Rough figures, taken from calculations and perturbed at random

Within approximate HSE06, a Zn–Cl defect pair (Zn_Al–Cl_O) in alpha-aluminum oxide in R-3c is found to have a binding energy (positive if they attract) (between neutral defects) of 8.48 eV. A Sn–F defect pair (Sn_Ga–F_O) in InGaZnO4 (IGZO) in P2/m (an ordered alloy) was studied in approximate HSE06, where its transition level below conduction band (+2/0) equals 0.54 eV.